Values estimated by a neural network

ML-DFT (r2SCAN) predicts that Pt4PdIr in P4/mmm has a speed of longitudinal sound waves of 4.3 km s⁻¹. ML-DFT (r2SCAN) predicts that MgAl3Ga in Pnnm has a stiffness coefficient c12 of 48 GPa.